Surrogate-model predictions

- Ti(0001)/AlAs(111)A: estimated r2SCAN+rVV10 (remark: this method failed a lab check: work of separation) work of separation W<sub>sep</sub> 2.79 J/m2
- CuAu(101) on a Re-terminated ReB<sub>2</sub>(0001) substrate: estimated r2SCAN+rVV10 (remark: this method has passed no lab check, and failed one on pairs that react) work of separation W<sub>sep</sub> 3.74 J/m2